Neural-network predictions for real and hypothetical materials (not calculations)

[ML-r2SCAN with HSE06 band edges] KNa₄NbO₅ (P1̄), Nb antisite on the Na site (Nb_Na) (remark: further charges may be stable): transition level ε(0/1+) measured from the VBM = 3.98 eV
[ML-r2SCAN with HSE06 band edges] Na₂Be₂NiF₆ (Pnma), vacancy on the F sublattice (V_F) (remark: further charges may be stable): transition level ε(0/1+) measured from the VBM = 2.35 eV
[ML-DD-RSH-CAM] CsKCa6Si2As2 (P2/m), As vacancy (remark: further charges may be stable): transition level ε(0/1+) measured from the VBM = 1.38 eV
[ML-r2SCAN+rVV10 with HSE06 band edges] GeBeTe2 (R3m), interstitial Ge (remark: further charges may be stable): transition level ε(0/1+) measured from the VBM = 0.31 eV
[ML-DD-RSH-CAM] CaMg3SiN4 (I41/a), C on N's site (remark: further charges may be stable): transition level ε(0/1+) measured from the VBM = 1.35 eV
[ML-hybrid DFT (HSE06)] Hg2MgS3 (Imm2), Sm on the Mg site (remark: further charges may be stable; 4f levels left out): transition level ε(0/1+) measured from the VBM = 1.53 eV
[ML-r2SCAN with HSE06 band edges] TlPbOF (P4/nmm), S substituting for F (S_F) (remark: further charges may be stable): transition level ε(0/1+) measured from the VBM = 0.53 eV
[ML-hybrid DFT (HSE06)] copper cadmium germanium selenide (I4̄2m), Br substituting for Se (Br_Se) (remark: further charges may be stable): transition level ε(0/1+) measured from the VBM = 0.84 eV
[ML-DD-RSH-CAM] Ta₉VO₂₅ (I4̄), W substituting for Ta (W_Ta) (remark: further charges may be stable): transition level ε(0/1+) measured from the VBM = 3.68 eV
[ML-r2SCAN+rVV10 with HSE06 band edges] Ba₂In₅P₅ (Pnma), S substituting for P (S_P) (remark: further charges may be stable): transition level ε(0/1+) measured from the VBM = 0.82 eV
[ML-r2SCAN with HSE06 band edges] Cu₂WO₄ (P1̄), I substituting for O (I_O) (remark: further charges may be stable): transition level ε(0/1+) measured from the VBM = 1.22 eV
[ML-hybrid DFT (HSE06)] Nb₂Fe₂GaSb (I4̄2d), vacancy on the Nb sublattice (V_Nb) (remark: further charges may be stable): transition level ε(0/1+) measured from the VBM = 0.58 eV
[ML-hybrid DFT (HSE06)] Ga₃SbAs₂ (Cc), vacancy on the Ga sublattice (V_Ga) (remark: further charges may be stable): transition level ε(0/1+) measured from the VBM = 0.22 eV
[ML-r2SCAN with HSE06 band edges] CuAsO4 (C2/m), As vacancy (remark: further charges may be stable): transition level ε(0/1+) measured from the VBM = 0.90 eV
[ML-r2SCAN with HSE06 band edges] ferroelectric orthorhombic zirconium oxide, H interstitial (Hᵢ) (remark: further charges may be stable): transition level ε(0/1+) measured from the VBM = 4.06 eV
[ML-hybrid DFT (HSE06)] La₂Cd₂O₅ (P4₂/m), F substituting for O (F_O) (remark: further charges may be stable): transition level ε(0/1+) measured from the VBM = 3.05 eV
[ML-hybrid DFT (HSE06)] aluminium oxide (C2/m), Ti substituting for Al (Ti_Al) (remark: further charges may be stable): transition level ε(0/1+) measured from the VBM = 3.39 eV
[ML-hybrid DFT (HSE06)] magnesium boron nitride (P4/mmm), vacancy on the B sublattice (V_B) (remark: further charges may be stable): transition level ε(0/1+) measured from the VBM = 0.22 eV
[ML-DD-RSH-CAM] aluminum orthovanadate (P1̄), Ti substituting for Al (Ti_Al) (remark: further charges may be stable): transition level ε(0/1+) measured from the VBM = 3.80 eV
[ML-hybrid DFT (HSE06)] ordered GaSb₀.₂₅As₀.₇₅ (P4̄3m), As antisite on the Ga site (As_Ga) (remark: further charges may be stable): transition level ε(0/1+) measured from the VBM = 0.57 eV
[ML-hybrid DFT (HSE06)] La₂BeZnTe₅ (Cmc2₁), vacancy on the Te sublattice (V_Te) (remark: further charges may be stable): transition level ε(0/1+) measured from the VBM = 1.22 eV
[ML-DD-RSH-CAM] ordered CaSe₀.₂S₀.₈ (C2/m), Li substituting for Ca (Li_Ca) (remark: further charges may be stable): transition level ε(0/1+) measured from the VBM = 0.32 eV
[ML-r2SCAN with HSE06 band edges] BaCaSiO4 (Pnma), interstitial Ba (remark: further charges may be stable): transition level ε(0/1+) measured from the VBM = 5.44 eV
[ML-hybrid DFT (HSE06)] AgMg₂BiTe₄ (I4̄2m), Si substituting for Bi (Si_Bi) (remark: further charges may be stable): transition level ε(0/1+) measured from the VBM = 0.61 eV
[ML-r2SCAN with HSE06 band edges] AgSnO(AsO₄) (C2/c), N substituting for O (N_O) (remark: further charges may be stable): transition level ε(0/1+) measured from the VBM = 0.25 eV
[ML-DD-RSH-CAM] BeTe (P63mc), I on Te's site (remark: further charges may be stable): transition level ε(0/1+) measured from the VBM = 2.84 eV
[ML-hybrid DFT (HSE06)] ordered CuGaTe₁.₅S₀.₅ (C2), Ca substituting for Ga (Ca_Ga) (remark: further charges may be stable): transition level ε(0/1+) measured from the VBM = 0.01 eV
[ML-r2SCAN with HSE06 band edges] NbRuSb (F4̄3m), Hf substituting for Sb (Hf_Sb) (remark: further charges may be stable): transition level ε(0/1+) measured from the VBM = 0.08 eV
[ML-hybrid DFT (HSE06)] SrGeMoO6 (P312), Mo on Ge's site (remark: further charges may be stable): transition level ε(0/1+) measured from the VBM = 2.85 eV
[ML-hybrid DFT (HSE06)] barium tungstate (I4₁/a), vacancy on the O sublattice (V_O) (remark: further charges may be stable): transition level ε(0/1+) measured from the VBM = 3.31 eV
[ML-r2SCAN with HSE06 band edges] Tb₂SeS₂ (Immm), S self-interstitial (Sᵢ) (remark: further charges may be stable; 4f levels left out): transition level ε(0/1+) measured from the VBM = 0.19 eV
[ML-hybrid DFT (HSE06)] ordered Mg₀.₅Zn₀.₅Se (Pna2₁), Al substituting for Zn (Al_Zn) (remark: further charges may be stable): transition level ε(0/1+) measured from the VBM = 3.12 eV